B1 Hf3 Lu1 O6 Se3 [C2/c, No. 15] | ML-r²SCAN shifted to the HSE06 gap | refractive index at long wavelengths 2.4
Ag1 As3 Cd4 O12 [Cc, No. 9] | ML-r²SCAN shifted to the HSE06 gap | refractive index at long wavelengths 1.9
Ge3P4 [P-43m] | ML-r²SCAN shifted to the HSE06 gap | refractive index at long wavelengths 3.7
RbBiP4O12 [P21/c] | ML-r²SCAN+U shifted to the HSE06 gap | refractive index at long wavelengths 1.7
C₉H₃Cl₃N₄O₅ [P2₁, No. 4] | ML-r²SCAN+rVV10 shifted to the HSE06 gap | refractive index at long wavelengths 1.8
Ba12Co3CuSb8O36 [P2] | ML-r²SCAN+U shifted to the HSE06 gap | refractive index at long wavelengths 2.0
Cs2 F8 Pb2 Rb1 Tl1 [I4mm, No. 107] | ML-r²SCAN+rVV10 shifted to the HSE06 gap | refractive index at long wavelengths 1.7
Al1 Li1 O7 P2 [C2, No. 5] | ML-r²SCAN shifted to the HSE06 gap | refractive index at long wavelengths 1.6
CaNiI2Cl2 [P-4] | ML-r²SCAN+U+rVV10 shifted to the HSE06 gap | refractive index at long wavelengths 2.0
Ag2 O7 S2 [P-1, No. 2] | ML-r²SCAN shifted to the HSE06 gap | refractive index at long wavelengths 1.7
NaBiS2 [Cmme] | ML-r²SCAN+rVV10 shifted to the HSE06 gap | refractive index at long wavelengths 3.0
Fr2NaIBr2 [P-1] | ML-r²SCAN+rVV10 shifted to the HSE06 gap | refractive index at long wavelengths 1.7
CsNiRhF6 [Imma] | ML-r²SCAN shifted to the HSE06 gap | refractive index at long wavelengths 1.6
Mg1 O6 Ti1 W1 [P4₂nm, No. 102] | ML-r²SCAN shifted to the HSE06 gap | refractive index at long wavelengths 2.3
Bi2 S3 [R-3, No. 148] | ML-r²SCAN shifted to the HSE06 gap with spin–orbit coupling | refractive index at long wavelengths 3.7
AlHTe [I212121] | ML-r²SCAN+rVV10 shifted to the HSE06 gap | refractive index at long wavelengths 2.5
GaBr2 [Pnna] | ML-r²SCAN+rVV10 shifted to the HSE06 gap | refractive index at long wavelengths 2.0
Cu3 Ga2 H2 O10 [P-1, No. 2] | ML-r²SCAN shifted to the HSE06 gap | refractive index at long wavelengths 2.3
Cr1 Mg1 O6 Se1 [C2, No. 5] | ML-r²SCAN shifted to the HSE06 gap | refractive index at long wavelengths 2.2
SrEuAl3O7 [Cmm2] | ML-r²SCAN shifted to the HSE06 gap | refractive index at long wavelengths 1.7
K2RbScCl6 [P21/c] | ML-r²SCAN+rVV10 shifted to the HSE06 gap | refractive index at long wavelengths 1.6
Br6 Li1 Tc1 Tl1 [P-31c, No. 163] | ML-r²SCAN+rVV10 shifted to the HSE06 gap | refractive index at long wavelengths 2.2
Cl3 H18 In1 O3 S3 Se6 [P1, No. 1] | ML-r²SCAN+rVV10 shifted to the HSE06 gap | refractive index at long wavelengths 1.9
Ba3ScU2O9 [Cm] | ML-r²SCAN+U shifted to the HSE06 gap | refractive index at long wavelengths 2.1
Cd2 F8 Rb1 V1 [R-3, No. 148] | ML-r²SCAN+U shifted to the HSE06 gap | refractive index at long wavelengths 1.51
SrCaMgUS6 [P21/c] | ML-r²SCAN shifted to the HSE06 gap with spin–orbit coupling | refractive index at long wavelengths 2.5
Cu1 In1 Pb2 Se4 [I-42m, No. 121] | ML-r²SCAN+rVV10 shifted to the HSE06 gap | refractive index at long wavelengths 3.4
NaGa2AgI7 [P1] | ML-r²SCAN+U+rVV10 shifted to the HSE06 gap | refractive index at long wavelengths 2.1
Cu2CaCl6 [R-3] | ML-r²SCAN+rVV10 shifted to the HSE06 gap | refractive index at long wavelengths 1.9
YbMg2RuH8 [P-3m1] | ML-r²SCAN shifted to the HSE06 gap | refractive index at long wavelengths 2.3
Ge6 O19 Y4 [I23, No. 197] | ML-r²SCAN shifted to the HSE06 gap | refractive index at long wavelengths 1.9
Mg22VSn7O37 [P-43m] | ML-r²SCAN+U+rVV10 shifted to the HSE06 gap | refractive index at long wavelengths 1.8